Neural-network predictions for materials that may not exist:

According to ML-r²SCAN, SrPtGaAl [R3m] has a bulk modulus of 67 GPa.
According to ML-r²SCAN, glassy Ca–Ti (72 at.% Ca and 28 at.% Ti) (remark: a learned potential made the glass) has a mass density of 2.05 g/cc.
According to ML-HSE06, TiVO<sub>4</sub>(NO<sub>3</sub>) [P6<sub>3</sub>mc] has a static dielectric constant ε<sub>0</sub> of 15.7.
According to ML-RPBE, a (001) slab of Hf<sub>2</sub>Zr<sub>4</sub>ScRh [P2/c] has a DFT-RPBE adsorption energy E<sub>ads</sub> of H of -0.95 eV.
According to ML-PBEsol, the (10-1) surface of Na2Ga2As3 [P21/c] has an ionization potential of 3.70 eV.
At the ML-r²SCAN level, Co2Rh [Pnma] shows a plasma energy ħω_p of 5.21 eV.
According to ML-HSE06 + SOC, the In<sub>0.25</sub>Ga<sub>0.75</sub>As/In<sub>0.9375</sub>Ga<sub>0.0625</sub>P heterojunction (substrate: GaAs(110)) (remark: this method failed a lab check) has a valence band offset (first layer relative to the second layer) of 0.38 eV.
According to ML-r²SCAN+rVV10, the Mo-terminated Mo<sub>3</sub>Si(001)/TiAl(101) interface (remark: this method failed a lab check) has an interfacial cleavage energy of 3.80 J m-2.
According to ML-r²SCAN, La<sub>5</sub>Sn<sub>3</sub>Pd<sub>3</sub>C<sub>3</sub> [C2/m] has a resistivity ρ at 300 K of 86 μΩ cm.
At the ML-r²SCAN level, MoSi2 on BP(001) shows an interfacial energy of 2.01 J m-2.
According to ML-r²SCAN with HSE06 band edges, antisite P on the Ga sublattice (P<sub>Ga</sub>) in CdGaAlSnP<sub>4</sub> [I-4] (defect formation energy minimized over growth conditions) (remark: further charges may be stable) has a formation energy with the Fermi level at midgap of 1.79 eV.
At the ML-r²SCAN level, Ca<sub>2</sub>RuSi<sub>2</sub> [Immm] shows a plasma energy ħω_p of 3.50 eV.
According to ML-r²SCAN with hybrid band edges, an a-B<sub>0.6</sub>Y<sub>0.4</sub>O<sub>1.5</sub> gate dielectric on 4H-SiC (remark: a learned potential made the glass; this method failed a lab check) has a CBO (insulator minus the semiconductor) of 1.68 eV.
At the ML-r²SCAN+rVV10 with HSE06 band edges level, Li<sub>3</sub>P(10-11) on top of CoCr<sub>2</sub>O<sub>4</sub>(100) shows a valence band offset (film relative to the substrate) of 1.37 eV.
According to ML-r²SCAN+rVV10, TaB<sub>2</sub>(10-12)/ZnO(10-10) (remark: this method failed a lab check) has a work of separation (WoS) of 2.50 J m-2.
At the ML-r²SCAN level, Hf2RhAl [P21/m] shows an estimated energy band gap of 0.00 eV.
At the ML-HSE06 level, the neutral O vacancy (V<sub>O</sub>) in Al<sub>5</sub>O<sub>6</sub>(LaO<sub>3</sub>) [Cmc2<sub>1</sub>] (oxygen-rich environment) shows a formation energy of 6.25 eV.
According to ML-r²SCAN, AgTaF6 [C2/m] has an effective mass of electrons of 3.5 mₑ.
According to ML-r²SCAN, PbTa/a-HfSiO<sub>4</sub>, with 2 interfacial O atoms per nm² (remark: a learned potential made the glass) has an unrelaxed work of separation of 0.67 J m-2.
According to ML-r²SCAN with HSE06 band edges, Co replacing Ga (Co<sub>Ga</sub>) in wolframite-type gallium niobate (defect formation energy minimized over growth conditions) (remark: further charges may be stable) has a formation energy with the Fermi level at midgap of 0.48 eV.
According to ML-r²SCAN, FrK<sub>5</sub>Na<sub>2</sub>H<sub>8</sub> [P-1] has an estimated energy band gap of 3.38 eV.
According to ML-HSEsol, scandium oxyfluoride (ScOF) [R-3m] has an estimated energy band gap of 6.27 eV.
At the ML-r²SCAN level, a (100) slab of SnSb<sub>4</sub>PbO<sub>12</sub> [C2/c] (from the bulk band edges) shows an ionization potential of 5.84 eV.
According to ML-r²SCAN, the dilute limit of Ru doping in fcc copper has a heat of solution with respect to the pure elemental solute of 1.06 eV.